{"compound": "amorphous Ta44Ni23Al23Ti10 oxide", "method": "ML-r²SCAN+rVV10", "remark": "a learned potential made the glass", "density [g/cm3]": 6.30}